Rough figures, taken from calculations and perturbed at random

- monoclinic HfO2 (P21/c), C on O's site next to Ta on Hf's site: approximate HSE06 pair binding energy ((C_O–Ta_Hf) (q = +4) formed from C_O (q = +3) + Ta_Hf (q = +1), energy released on pairing) -0.38 eV
- alpha-Al2O3 (R-3c), C on O's site next to Hf on Al's site: approximate HSE06 (remark: C_O–Hf_Al(+4) may not be converged; the host may rearrange around C_O–Hf_Al(+4)) pair binding energy ((C_O–Hf_Al) (q = +4) formed from C_O (q = +3) + Hf_Al (q = +1), energy released on pairing) -0.68 eV
- OZn, (In_Zn + Ga_Zn) complex: approximate HSE06 pair binding energy (Fermi energy at the valence band edge, energy released on pairing) 0.06 eV
- β-N4Si3, (O_N + O_N) complex: approximate HSE06 (remark: the host may rearrange around O_N(0)) pair binding energy (neutral pair from neutral constituents, energy released on pairing) 1.39 eV